Rough figures, taken from calculations and perturbed at random.

Approximate DFT (r2SCAN) | Hf_{Al}-F_{O} in θ-aluminium oxide | metastable double donor level (+/2+) above Ev | 3.63 eV
For a system consisting of Sn_Ge or Sn_Si at the Si₀.₇₅Ge₀.₂₅/Si(001) interface (0.42×10¹⁴ atoms/cm²) (remark: the alloy is an ordered stand-in), the approximate DFT (r2SCAN) segregation energy from bulk Si is 0.0 eV.
As for Zr_{Al}-Ti_{Al} in AlN (aluminium nitride), the double acceptor level (2−/−) above Ev with approximate hybrid DFT (HSE06) comes out at about 5.36 eV.
The approximate hybrid DFT (HSE06) number for the donor level (0/+) below Ec of V_{Mo}-P_{S} in 2H-molybdenum(IV) sulfide (remark: P_S–v_Mo(+1) can rearrange into a lower defect; P_S–v_Mo(0) can rearrange into a lower defect; P_S–v_Mo can rearrange into a lower defect; at or just beyond a band edge in HSE06) is about 1.53 eV.
When Tl in place of Ge or Si at the interface of Si0.75Ge0.25 on Si(110) (1.19×10¹⁴ per cm²) (remark: the alloy is an ordered stand-in) is treated with approximate DFT (r2SCAN), the energy change on moving the impurity from the main interface site to the Si site in the bulk of Si₀.₇₅Ge₀.₂₅ is about 0.01 eV.
For the junction between Cd₀.₂₅Mg₀.₇₅S₀.₆₂₅Te₀.₃₇₅ and ZnSe₀.₁₂₅Te₀.₈₇₅ on a (001) GaSb substrate, we find the approximate HSE06 with spin–orbit coupling conduction band lineup (ZnSe₀.₁₂₅Te₀.₈₇₅ measured from Cd₀.₂₅Mg₀.₇₅S₀.₆₂₅Te₀.₃₇₅) to be 0.12 eV.
In this work, the Eb (Fermi energy at the conduction band edge, energy cost of separating the pair) for Nb_{Zr}-Ge_{Zr} in monoclinic zirconium oxide (P2₁/c, monoclinic) at the approximate hybrid DFT (HSE06) level is -0.12 eV.
Within the approximate hybrid DFT (HSE06) approximation, the Eb (neutral defects, energy cost of separating the pair) for Hᵢ-N_{S} in 2H-molybdenum(IV) sulfide takes the value about 3.54 eV.
Approximate DFT (r2SCAN) migration barrier for 3D diffusion for Mo hopping between interstitial positions in ZnSe (zinc(II) selenide) (+3 charge state, unpaired electrons: 3): about 1.50 eV.
Approximate r2SCAN+rVV10 with HSE06 band edges conduction band lineup (HfSeS measured from HfS₂) for HfSeS on HfS2: -0.1 eV.
Approximate hybrid DFT (HSE06) puts the Eb (neutral defects, energy cost of separating the pair) for Te_{As}-O_{As} in AlAs (aluminium arsenide) (remark: the host may rearrange around O_As–Te_As(0)) at about 0.92 eV.
The valence band lineup (ZnWO₄ measured from SiO₂) for ZnWO₄(010) (P2/c) on SiO₂(011̄1) (P3₂21), according to approximate r2SCAN+rVV10 with HSE06 band edges, is about 0.46 eV.
